Approximate values: calculated results with some random noise added.

Next is a vacancy–N defect pair (V_Te–N_Te) in ZnTe (remark: the host may rearrange around N_Te–v_Te(-1); N_Te–v_Te can rearrange into a lower defect), where approximate HSE06 hybrid DFT puts the metastable acceptor level (1-/0) below E_c at about 2.02 eV.
Result for a vacancy–vacancy defect pair (V_Cd–V_Cd) in CdTe (remark: v_Cd–v_Cd(0) can rearrange into a lower defect; the host may rearrange around v_Cd–v_Cd(0); v_Cd–v_Cd can rearrange into a lower defect), approximate HSE06 hybrid DFT level, metastable acceptor level (1-/0) below E_c: 0.0 eV.
The short answer is that the approximate HSE06 hybrid DFT metastable triple donor level (2+/3+) below E_c for F on O's site next to a vacancy of O in ZrSiO4 (I41/amd) is 2.0 eV.
As for Sn on Hf's site next to a vacancy of Hf in monoclinic HfO2 (P21/c) (remark: some electrons of Sn_Hf–v_Hf(-6) may be the host's own; Sn_Hf–v_Hf(-6) may not be converged; Sn_Hf–v_Hf can rearrange into a lower defect; the host may rearrange around Sn_Hf–v_Hf(-6)), the metastable transition level (6-/5-) below E_c with approximate HSE06 hybrid DFT comes out at about 0.4 eV.
In the approximate HSE06 hybrid DFT description of Ge on Zr's site next to N on O's site in monoclinic ZrO2 (P21/c), the metastable double acceptor level (2-/1-) below E_c is about 0.58 eV.
If you need the metastable transition level (3+/4+) below E_c for a vacancy–vacancy defect pair (V_O–V_O) in rutile GeO₂ (P4₂/mnm, No. 136) (remark: v_O–v_O(+4) may not be converged), approximate HSE06 hybrid DFT gives about 1.66 eV.
